Surrogate-model predictions

Q: What does ML-HSE06 give for Ta_i in charge state +5 in SiC (P63mc) (4H)?
A: The diffusion barrier is 2.08 eV.